These calculated values have been blurred a little, so none is exact.

Note that the approximate HSE06 + spin-orbit coupling segregation energy from the bulk for sample 13 of Si₀.₅Ge₀.₅ contacted by amorphous Ti₀.₅₀(Si,Ge)0.50 with the Si atom at site 1 of plane 5 (adjacent to 3 Ge and 1 Si) replaced by Sn is about 0.1 eV.
Within the approximate hybrid DFT (HSE06) approximation, the segregation energy (from the interior of Si0.75Ge0.25) for substitutional C on Ge or Si sites at the Si₀.₇₅Ge₀.₂₅/Si(001) interface (sheet concentration of 1.69×10¹⁴ atoms/cm²) (remark: the alloy is an ordered stand-in) takes the value -0.12 eV.
Applied to the Al–vacancy pair moving on the Pt sublattice in fcc Pt (Fm-3m), approximate DFT (r2SCAN) gives the solute-vacancy binding energy (positive if they attract) as 0.02 eV.
Within the approximate DFT (r2SCAN) approximation, the segregation energy (from the interior of InP) for Se incorporated on As or P sites at the In₀.₅Al₀.₅As/InP(001) heterojunction interface (sheet concentration of 0.72×10¹⁴ atoms/cm²) takes the value 0.01 eV.
The approximate hybrid DFT (HSE06) partition energy (inside GaAs less inside Ge) for O as an interstitial at the interface of GaAs on Ge(001) (1.55×10¹⁴ per cm²) (remark: a nearly equal site gives another shift) is about 0.41 eV.
When a Σ17(410) grain boundary in Ir, second form, with S in hole 1 and N for its roomy atom, in a 2-fold cell is treated with approximate DFT (r2SCAN), the segregation energy per defect is about -1.57 eV.
If you need the transition level above valence band (+3/+1) for a vacancy on the O sublattice adjacent to the H interstitial in rutile GeO₂ (P4₂/mnm) (remark: the atom fills the vacancy), approximate hybrid DFT (HSE06) gives 1.43 eV.
When phosphorene/Mo₀.₅W₀.₅Se₂ bilayer is treated with approximate r2SCAN+rVV10 with HSE06 band edges, the electron barrier from the lower sheet into the upper is about -0.2 eV.
Question: For In0.5Al0.5Sb/InAs0.5Sb0.5 on InAs0.3125Sb0.6875(001) (remark: a layer has next to no gap), what is the hole barrier from the first layer into the second in approximate HSE06 + spin-orbit coupling? Answer: about 0.03 eV.
For a system consisting of Fe(110) on top of La-terminated La₂SiO₅(010), the approximate r2SCAN+rVV10 with HSE06 band edges electron barrier is 2.5 eV.
Result for Si in place of Ga or In at the interface of In0.25Ga0.75As on GaAs(001) (0.78×10¹⁴ per cm²), approximate DFT (r2SCAN) level, segregation energy (from the interior of In0.25Ga0.75As): about -0.01 eV.
In this work, the segregation energy (from the interior of Ge) for the Ge/Si(001) heterostructure with an interfacial Ge or Si atom replaced by Sb (sheet concentration of 1.69×10¹⁴ atoms/cm²) at the approximate hybrid DFT (HSE06) level is -0.2 eV.
